According to ML-r2SCAN+rVV10, Eu₂Ca₂TaSbO in I4mm, No. 107 has an elastic stiffness constant C44 of 35.2 GPa.

At the ML-r2SCAN level, HfMnSi₂ in Pbam, No. 55 shows an elastic stiffness constant C44 of 116.7 GPa.

According to ML-r2SCAN, HfZr₆Co in P4/mmm, No. 123 has an elastic stiffness constant C44 of 47.7 GPa.

At the ML-r2SCAN level, BaCuSi in Immm, No. 71 shows an elastic stiffness constant C44 of 20.4 GPa.

At the ML-r2SCAN level, Sc₂MnGe₂ in C2/m, No. 12 shows an elastic stiffness constant C44 of 69.5 GPa.

According to ML-r2SCAN, AgBi₂Sb₃O₁₁ in Pn-3, No. 201 has an elastic stiffness constant C44 of 56.2 GPa.

At the ML-r2SCAN level, YNi2B2 in C2/c shows an elastic stiffness constant C44 of 80.3 GPa.

According to ML-r2SCAN, Cu₃GeSe₄ in I-42m, No. 121 has an elastic stiffness constant C44 of 38.7 GPa.

At the ML-r2SCAN level, Ti₆WSn₂ in P-62m, No. 189 shows an elastic stiffness constant C44 of 69.6 GPa.

According to ML-r2SCAN+rVV10, In₈P₃ in C2/m, No. 12 has an elastic stiffness constant C44 of 19.2 GPa.

According to ML-r2SCAN+U, BaMnF₅ in C2/c, No. 15 has an elastic stiffness constant C44 of 15.8 GPa.

At the ML-r2SCAN level, LiVO(SO₄)₂ in P-1, No. 2 shows an elastic stiffness constant C44 of 24.2 GPa.

According to ML-r2SCAN+U+rVV10 and HSE06, Cs₁₂Ce₄V₃Te₆Se₁₂ in Cmce, No. 64 has an elastic stiffness constant C44 of 9.3 GPa.

At the ML-r2SCAN level, CsCl-type SmTl shows an elastic stiffness constant C44 of 35.4 GPa.

At the ML-r2SCAN level, NbCo2Ru in P4/mmm shows an elastic stiffness constant C44 of 156.8 GPa.

According to ML-r2SCAN, Ca₂Ni₁₇Ag₂Se₁₇ in P1, No. 1 has an elastic stiffness constant C44 of 27.7 GPa.

At the ML-r2SCAN+rVV10 level, Y₆NbAl₂Ag₄Te₂ in C2/m, No. 12 shows an elastic stiffness constant C44 of 43.1 GPa.

At the ML-r2SCAN level, BaZnAl2Si in Imm2 shows an elastic stiffness constant C44 of 54.6 GPa.

According to ML-r2SCAN, RbYbSiS₄ in P2₁, No. 4 has an elastic stiffness constant C44 of 11.6 GPa.

At the ML-r2SCAN+rVV10 level, C2K3N3O5SZn2 in Pnma shows an elastic stiffness constant C44 of 14.1 GPa.

According to ML-r2SCAN, ZnCr₇Sn₂Sb₆ in Pm, No. 6 has an elastic stiffness constant C44 of 41.9 GPa.

At the ML-r2SCAN+U level, double perovskite Sr₂MnMoO₆ in P2₁/c, No. 14 shows an elastic stiffness constant C44 of 70.8 GPa.

At the ML-r2SCAN+U level, SrCaCoCl₆ in P-31c, No. 163 shows an elastic stiffness constant C44 of 19.6 GPa.

According to ML-r2SCAN, Zr7VCr6Ga2Ge6 in C2 has an elastic stiffness constant C44 of 89.0 GPa.

At the ML-r2SCAN level, FeAg₅Cu₄ in P4/mmm, No. 123 shows an elastic stiffness constant C44 of 63.8 GPa.

According to ML-r2SCAN, La₂WO₃ in Immm, No. 71 has an elastic stiffness constant C44 of 55.9 GPa.

According to ML-r2SCAN, Nd₂PdPb in P4₂/mnm, No. 136 has an elastic stiffness constant C44 of 22.9 GPa.

According to ML-r2SCAN, RuV₃S₆ in P6₃22, No. 182 has an elastic stiffness constant C44 of 86.6 GPa.

According to ML-r2SCAN, CoPt₅Sb in P4/mmm, No. 123 has an elastic stiffness constant C44 of 79.2 GPa.

According to ML-r2SCAN, LiCoAl₂ in Fm-3m, No. 225 has an elastic stiffness constant C44 of 117.9 GPa.

According to ML-r2SCAN+U, Ta₂Mn₄GaCoO₁₂ in Cmc2₁, No. 36 has an elastic stiffness constant C44 of 57.1 GPa.

According to ML-PBEsol+U, LaY₃VW₃Se₁₂ in R3, No. 146 has an elastic stiffness constant C44 of 33.8 GPa.